{"compound": "Ba3 O32 Sr1 Zn28", "space_group": "Cm, No. 8", "method": "ML-DFT-r2SCAN", "optical dielectric constant": 4.21}
{"compound": "O4 V1 Y1", "space_group": "I4₁/a, No. 88", "method": "ML-DFT-r2SCAN", "optical dielectric constant": 4.64}